crystal  space group  theory  colour CIELAB (L*)
Au2AlBi  R-3m  ML-r²SCAN  89
ordered Al0.6Ga0.4Cu7Si1.2Ge0.8  I4/mmm  ML-r²SCAN  82
Ca4ZnGa12  Im-3m  ML-r²SCAN  89
TiAgZn6  Cmmm  ML-r²SCAN  81
BaNb2P2  I4/mmm  ML-r²SCAN  70
LaTm2As4Au3  P63mc  ML-r²SCAN  74
Ca2CuGe3  P63/mmc  ML-r²SCAN  76
AuTiPt6  P4/mmm  ML-r²SCAN  86